Task: estimate the ML-r2SCAN meta-GGA result for a dilute Si solute in Ag in Fm-3m.
Answer: heat of solution ΔH_sol from the pure element 0.88 eV

Task: estimate the ML-r2SCAN meta-GGA result for Sr in dilute solid solution in Nb.
Answer: heat of solution ΔH_sol from the pure element 3.37 eV